Surrogate-model predictions

Compound, Space group, System, Theory, Remark, Result
4H-SiC, P63mc, Bi on C's site next to interstitial C, ML-estimated HSE06, shallow levels aren't counted, (2+/+) CTL above the VBM 1.1 eV
Si-I, -, manganese interstitial next to the oxygen interstitial, ML-HSE06, shallow levels aren't counted, (2+/+) CTL above the VBM 0.2 eV
2H-MoS2, -, oxygen incorporated on the sulfur sublattice next to silicon incorporated on the molybdenum sublattice, surrogate HSE06, shallow levels aren't counted, (0/-) CTL above the VBM 0.33 eV
zinc-blende AlAs, "F-43m, No. 216", beryllium interstitial next to the chromium interstitial, ML-predicted HSE06, shallow levels aren't counted, (2+/+) CTL above the VBM 0.83 eV
beta-N4Si3, -, silver incorporated on the silicon sublattice next to gallium incorporated on the silicon sublattice, ML-estimated HSE06, shallow levels aren't counted, (+/0) CTL above the VBM 0.03 eV
theta-Al2O3, C2/m, interstitial N next to interstitial Ni, ML-estimated HSE06, shallow levels aren't counted, (2+/+) CTL above the VBM 1.35 eV
bixbyite In2O3, Ia-3, W on In's site next to a vacancy of O, ML-estimated HSE06, shallow levels aren't counted, (3+/2+) CTL above the VBM 2.29 eV
wurtzite GaN, P63mc, Ag on Ga's site next to a vacancy of Ga, ML-predicted HSE06, shallow levels aren't counted, (3-/4-) CTL above the VBM 2.59 eV
cubic diamond (C), -, substitutional oxygen next to a carbon self-interstitial, ML-HSE06, shallow levels aren't counted, (0/-) CTL above the VBM 3.72 eV
α-SnO, P4/nmm, La on Sn's site next to P on Sn's site, ML-estimated HSE06, shallow levels aren't counted, (2+/0) CTL above the VBM 0.16 eV
zinc-blende GaSb, -, rhenium incorporated on the gallium sublattice next to titanium incorporated on the gallium sublattice, ML-predicted HSE06, shallow levels aren't counted, (+/0) CTL above the VBM 0.53 eV
baddeleyite-type HfO2, -, fluorine interstitial next to the nickel interstitial, estimated HSE06, shallow levels aren't counted, (0/-) CTL above the VBM 3.51 eV
monoclinic Ga2O3, -, barium incorporated on the gallium sublattice next to a vacancy on the gallium sublattice, estimated HSE06, shallow levels aren't counted, (2-/3-) CTL above the VBM 2.73 eV
cubic O3Sc2, "Ia-3, No. 206", beryllium incorporated on the scandium sublattice next to a vacancy on the scandium sublattice, ML-HSE06, shallow levels aren't counted, (0/-) CTL above the VBM 1.6 eV
α-quartz GeO2, "P3121, No. 152", chlorine incorporated on the oxygen sublattice next to the hydrogen interstitial, ML-estimated HSE06, shallow levels aren't counted, (2+/0) CTL above the VBM 3.66 eV
HfO4Zr, "Pc, No. 7", "sulfur incorporated on the oxygen sublattice next to tellurium incorporated on the oxygen sublattice, chemically ordered alloy", surrogate HSE06, shallow levels aren't counted, (2+/0) CTL above the VBM 2.44 eV
wurtzite OZn, "P63mc, No. 186", vacancy on the oxygen sublattice next to the lithium interstitial, ML-predicted HSE06, shallow levels aren't counted, (3+/+) CTL above the VBM 1.14 eV
2H-AlN, -, iron incorporated on the aluminum sublattice next to silicon incorporated on the aluminum sublattice, ML-predicted HSE06, shallow levels aren't counted, (+/0) CTL above the VBM 2.74 eV
α-quartz O2Si, "P3221, No. 154", sodium incorporated on the silicon sublattice next to the copper interstitial, surrogate HSE06, shallow levels aren't counted, (0/-) CTL above the VBM 2.73 eV
GaInO4Zn, "P2/m, No. 10", "selenium incorporated on the oxygen sublattice next to the fluorine interstitial, chemically ordered alloy", surrogate HSE06, shallow levels aren't counted, (+/-) CTL above the VBM 1.55 eV
h-BN, -, barium incorporated on the boron sublattice next to the sodium interstitial, surrogate HSE06, shallow levels aren't counted, (2+/+) CTL above the VBM 0.48 eV
B1 MgO, -, arsenic incorporated on the magnesium sublattice next to the chromium interstitial, estimated HSE06, shallow levels aren't counted, (4+/3+) CTL above the VBM 1.43 eV
antiferrodistortive O3SrTi, -, boron incorporated on the strontium sublattice next to selenium incorporated on the oxygen sublattice, ML-HSE06, shallow levels aren't counted, (7+/5+) CTL above the VBM 0.64 eV
hafnon (HfO4Si), -, carbon incorporated on the silicon sublattice next to a vacancy on the hafnium sublattice, ML-HSE06, shallow levels aren't counted, (2-/3-) CTL above the VBM 2.14 eV